1. Al₁₇Si₂P₁₇ in R3m: ML-HSE06 estimated band gap 1.23 eV
2. C10H16CaCuO10 in P-1: ML-HSE06 estimated band gap 4.07 eV
3. C₂₄H₂₂VN₈O₄S₂ in P1̄: ML-HSE06 estimated band gap 2.96 eV
4. Hf₂N₂Te in P6₃/mmc: ML-HSE06 estimated band gap 0.34 eV
5. KNiIO₆ in P4̄3m: ML-HSE06 estimated band gap 2.83 eV
6. CsTaWO6 in Ima2: ML-HSE06 estimated band gap 4.64 eV
7. Al₂Ga₂FeNiS₈ in C2/c: ML-HSE06 estimated band gap 2.08 eV
8. Ga₂TaO₃ in Cmcm: ML-HSE06 estimated band gap 0.00 eV
9. SSe₅ in C2: ML-HSE06 with spin-orbit coupling estimated band gap 1.72 eV
10. RbAs(HPF₃)₂ in Cmc2₁: ML-HSE06 estimated band gap 5.75 eV
11. CaGeP₂ in I4̄2d: ML-HSE06 estimated band gap 1.72 eV
12. Be₃Hg₃Br₈Cl₄ in P1̄: ML-HSE06 estimated band gap 3.51 eV